{"formula": "amorphous Zr41Ta50Si9", "xc": "ML-DFT-r2SCAN", "remark": "a learned potential made the glass", "density [g/cm³]": 10.92}
{"formula": "α-FeSi2 on a β-Ga2O3 (-201) substrate", "xc": "ML-r2SCAN with HSE06 band edges", "remark": "this method failed a lab check", "electron barrier [eV]": -0.18}
{"formula": "Cu3Au (111) deposited on BaWO4 (001) (scheelite structure)", "xc": "ML-r2SCAN+rVV10 with HSE06 band edges", "electron barrier [eV]": 2.30}
{"formula": "CdGa2TeSe3", "sg": "P1, no. 1", "xc": "ML-r2SCAN+rVV10", "mean lattice thermal conductivity with one isotope of each element at 300 K by the Boltzmann equation in r2SCAN [W/(m K)]": 4.3}